Formula, Space group, Case, Method, Result
Ca8SnBi5(100), "I-4, #82", -, an ML model of the study of adsorption in HSE06 (starting from r²SCAN's structures), HSE06 adsorption energy of CO -0.64 eV
Ti5O(101), "Immm, #71", -, an ML model of the study of adsorption in HSE06+D4 (starting from r²SCAN's structures), adsorption energy ΔE_H calculated with HSE06+D4 -1.44 eV
LuTiGe, P4/nmm, (100) surface, ML-RPBE, RPBE adsorption energy of H -1.09 eV
Cu3TeSe(11-20), "R-3m, #166", -, "ML-BEEF-vdW, on RPBE's structures", BEEF-vdW oxygen adsorption energy E_ads 1.54 eV
Zr3In2Ni4Bi2(001), "I-42m, #121", -, an ML model of the study of adsorption in HSE06 (starting from r²SCAN+rVV10's structures), hybrid-DFT (HSE06) adsorption energy for *O -1.04 eV
MnPo2O3(100), "P4/mmm, #123", -, ML-RPBE, RPBE adsorption energy of N 1.47 eV
CaNi(0001), "R-3m, #166", -, ML-DFT (r2SCAN), E_ads of CO (r2SCAN) -0.83 eV
TmMgSn, P-62m, (11-21) surface, ML-RPBE, RPBE adsorption energy of H -0.81 eV
Mn6Zn3Sn2GeN12(010), "Pna21, #33", -, an ML model of the study of adsorption in HSE06+D4 (starting from r²SCAN's structures), adsorption energy ΔE_O calculated with HSE06+D4 1.49 eV
Ge5SeO4(010), "P21/c, #14", -, an ML model of the study of adsorption in HSE06 (starting from r²SCAN+rVV10's structures), hybrid-DFT (HSE06) adsorption energy for *S 0.55 eV
Zr4NbGa3, I4/mcm, (411) surface, an ML model of the study of adsorption in HSE06 (starting from r²SCAN's structures), HSE06 adsorption energy of OH -2.50 eV
CrCu(112), "I41/amd, #141", -, an ML model of the study of adsorption in HSE06 (starting from r²SCAN's structures), hybrid-DFT (HSE06) adsorption energy for *O -0.95 eV
Pd8Zn, I4/mmm, (301) surface, ML-RPBE, RPBE adsorption energy of S -1.39 eV
ScMnPd6(111), "Fm-3m, #225", -, ML-DFT (r2SCAN), E_ads of CO (r2SCAN) -1.93 eV
RbUCl6(11-20), "R-3, #148", -, an ML model of the study of adsorption in HSE06 (starting from r²SCAN+rVV10's structures), HSE06 adsorption energy of CO -0.03 eV
Ni11Ge5(110), "Pm-3m, #221", -, ML-DFT (r2SCAN), E_ads(H) from r2SCAN -0.88 eV